Rough figures, taken from calculations and perturbed at random

Ca occupying one Hf site next to interstitial Li in monoclinic HfO2 [P21/c] was studied in approximate HSE06 (remark: at or just beyond a band edge in HSE06), where its thermodynamic charge transition level (-1/-2) from the valence band equals 5.65 eV.

Within approximate HSE06, the nearest-neighbour configuration of C on the O sublattice and Ga occupying one Al site in α-Al2O3 is found to have a ε(+2/0) referenced to the valence band edge of 2.2 eV.

Within approximate HSE06, the Si_Ga substitutional defect directly beside substitutional Al on the Ga site in wurtzite GaN [P63mc] is found to have a binding energy (positive if they attract) (between neutral defects) of -0.23 eV.

A nearest-neighbor pair of a missing nitrogen atom and gallium replacing an aluminum atom in wurtzite AlN was studied in approximate HSE06, where its association energy for Ga_Al(0) + v_N(+1) → Ga_Al–v_N(+1) equals 0.36 eV.

The In_Si-Si_i pair in c-Si was studied in approximate HSE06, where its binding energy for E_F pinned at the conduction band's bottom equals 0.12 eV.

Sr in place of one Hf atom next to Y replacing a Hf atom in HfZrO4 [Pc] (an ordered alloy) was studied in approximate HSE06 (remark: the host may rearrange around Sr_Hf–Y_Hf(+2); the host may rearrange around Sr_Hf(+2); the host may rearrange around Y_Hf(+1)), where its binding energy (positive if they attract) (Fermi level at the host's own trapped hole's level) equals -0.09 eV.

The C_S-F_S complex in 2H-MoS2 was studied in approximate HSE06 (remark: at or just beyond a band edge in HSE06), where its transition level above valence band (+1/0) equals 0.21 eV.

Within approximate HSE06, substitutional Al on the Si sublattice next to Cl at a C site in 4H-SiC [P63mc] is found to have a CBM-referenced depth of ε(0/-1) of 0.82 eV.

Mobile interstitial In, q = +3 in Ga2O3 (β-phase) was studied in approximate HSE06 (remark: In r2SCAN a form with the displaced host atom further from the guest, or the host further rearranged, lies up to 0.2 eV below the lowest compact form), where its energy barrier for diffusion (excluding formation) (along [0 1 0]) equals 0.77 eV.

Within approximate HSE06, Al on Ga's site next to a vacancy of Ga in crystalline InGaZnO4, with Ga and Zn ordered in rows (remark: Al_Ga–v_Ga can rearrange into a lower defect; v_Ga(-2) can rearrange into a lower defect; v_Ga can rearrange into a lower defect) is found to have a fixed-charge binding energy for Al_Ga(0) + v_Ga(-2) → Al_Ga–v_Ga(-2) of -0.23 eV.

The nearest-neighbour configuration of F at a site normally held by O and Ga substituting for Sn in rutile SnO2 [P42/mnm] was studied in approximate HSE06, where its complex binding energy for total charge +1 equals 0.06 eV.

Within approximate HSE06, the Mg monovacancy and the Al-on-Mg substitution side by side in periclase (MgO) is found to have a transition level above valence band (0/-1) of 0.53 eV.

Within approximate HSE06, the Ge_Si-Mg_Si pair in beta-Si3N4 [P63/m] (remark: Ge_Si–Mg_Si(-4) has rearranged away from the named sites; some electrons of Ge_Si–Mg_Si(-4) may be the host's own; Ge_Si–Mg_Si(-4) may not be converged) is found to have a binding energy (positive if they attract) (Fermi level at the conduction band's bottom) of -1.34 eV.

Within approximate HSE06, a single N atom replacing O next to Ge at a site normally held by In in bixbyite In2O3 [Ia-3] (remark: the host may rearrange around Ge_In–N_O(+5); Ge_In–N_O(+5) may not be converged) is found to have a (+5/+3) level measured from the valence band maximum of 0.25 eV.

Interstitial C in Rh (fcc) was studied in approximate r2SCAN, where its kinetic barrier to long-range diffusion (in all three dimensions) equals 1.76 eV.

Within approximate HSE06, a Ca_Zr substitution paired with N substituting for O in monoclinic ZrO2 is found to have an association energy for Ca_Zr(-2) + N_O(-1) → Ca_Zr–N_O(-3) of -0.98 eV.